Estimates, from a fitted model

Table. ML-estimated low-frequency dielectric constant.
LiMg0.91Zn0.09PO4: 7.2
SrCd₃Zr₄O₁₂: 34.6
NaBr₀.₉₆I₀.₀₄O₃ (P2₁3): 6.1
Na₂SnBr₄: 15.1
CaSn₄Co₃O₁₂: 15.6
ZnTeO₄: 12.0
Ba₁.₉₈Sr₀.₀₂Ce₀.₀₁₈HoNbO₆.₀₃₆: 39.9
LiB3Au2Cl2O7: 5.7